NbCrAlC in I4mm, (116) face; ML-r2SCAN meta-GGA; vacuum work function 4.10 eV
MnNiRhAs in F-43m, (110) surface; ML-r2SCAN meta-GGA; vacuum work function 4.47 eV